ML estimates for real and hypothetical materials (not simulated directly).

| Crystal | Space group | System | Method | Remark | Acceptor ionization energy (0/-) [eV] |
|---|---|---|---|---|---|
| Bi2Te2Se | R-3m | N on Te's site | ML-HSE06 | further charges may be stable | 0.00 |
| CaGe2O6Zn | C2/c | nitrogen substituting for oxygen (NO) | ML-HSE06 | further charges may be stable | 1.55 |
| HfSiO4 (hafnium(IV) silicate) | I41/amd | vanadium substituting for hafnium | ML-r2SCAN | further charges may be stable | 2.78 |
| SrTi7N10 | Pc | Ti on N's site | ML-r2SCAN with HSE06 band edges | further charges may be stable | 1.86 |
| MgSiAs2 (magnesium silicon arsenide) | I-42d | phosphorus substituting for silicon (PSi) | ML-HSE06 | further charges may be stable | 1.69 |
| CHf2N4 | P-3m1 | yttrium substituting for hafnium (YHf) | ML-HSE06 | further charges may be stable | 0.28 |
| Sr2Mg3Zn8Cd26S39 | Pc | Mg vacancy | ML-r2SCAN+rVV10 with HSE06 band edges | further charges may be stable | 1.03 |
| Ge3N4 | Fd-3m | B on N's site | ML-r2SCAN with HSE06 band edges | further charges may be stable | 2.08 |
| Ga2In3Te6Tl | P3221 | antimony substituting for tellurium (SbTe) | ML-r2SCAN+rVV10 with HSE06 band edges | further charges may be stable | 0.02 |
| K3LiZr3S8 | R-3m | Ba on K's site | ML-r2SCAN+rVV10 with HSE06 band edges | further charges may be stable | 2.34 |
| Cu2S2SiTe | Imm2 | tellurium-on-copper antisite defect (TeCu) | ML-r2SCAN with HSE06 band edges | further charges may be stable | 0.79 |
| FGe4Na5O16Pr4 | I-4 | oxygen-on-fluorine antisite defect (OF) | ML-HSE06 | further charges may be stable; 4f levels left out | 1.92 |
| AgLaO6TeZn | P21 | magnesium substituting for lanthanum (MgLa) | ML-DD-RSH-CAM | further charges may be stable | 1.42 |
| CrN3Sr2 | P-1 | carbon substituting for nitrogen (CN) | ML-r2SCAN with HSE06 band edges | further charges may be stable | 1.30 |
| Al3N4Sc | Cm | aluminum-on-nitrogen antisite defect (AlN) | ML-DD-RSH-CAM | further charges may be stable | 4.11 |
| Cu2Ga2STe3 | C2 | copper vacancy defect (VCu) | ML-HSE06 | further charges may be stable | 0.02 |